Machine-learning estimates for possibly hypothetical materials (not calculations)

Calculations on BaCeMoN4 [P21/m] with ML-r2SCAN meta-GGA yield an average sound speed v_avg of 2.34 km s⁻¹.

With ML-r2SCAN meta-GGA, we obtain for CrPt6Zn [P4/mmm, No. 123] an average sound speed v_avg of 2.46 km s⁻¹.

Calculations on O32RuSn7W8 [C2, No. 5] with ML-r2SCAN meta-GGA yield an average sound speed v_avg of 2.47 km s⁻¹.

With ML-r2SCAN meta-GGA, we obtain for Ba3FeInTl [P3, No. 143] an average sound speed v_avg of 1.46 km s⁻¹.

With ML-r2SCAN meta-GGA, we obtain for KO4Rh [I4_1/amd, No. 141] an average sound speed v_avg of 2.05 km s⁻¹.

Calculations on CoLa2Y2 [C2/m, No. 12] with ML-r2SCAN meta-GGA yield an average sound speed v_avg of 1.83 km s⁻¹.

With ML-r2SCAN+rVV10, we obtain for C14H20FeN18S2 [P-1, No. 2] an average sound speed v_avg of 2.46 km s⁻¹.

Calculations on CuNi6O39Sr2V12 [R3, No. 146] with ML-r2SCAN+U yield an average sound speed v_avg of 3.63 km s⁻¹.

With ML-r2SCAN+rVV10, we obtain for As4Ca4Si [P-43n, No. 218] an average sound speed v_avg of 3.40 km s⁻¹.

Calculations on K4UNp3S8 [R-3m] with ML-r2SCAN+rVV10 yield an average sound speed v_avg of 2.62 km s⁻¹.

With ML-r2SCAN meta-GGA, we obtain for Al4EuSi2W [P4/mmm, No. 123] an average sound speed v_avg of 3.79 km s⁻¹.

Calculations on Ni16Si7Ti6 G-phase with ML-r2SCAN meta-GGA yield an average sound speed v_avg of 4.50 km s⁻¹.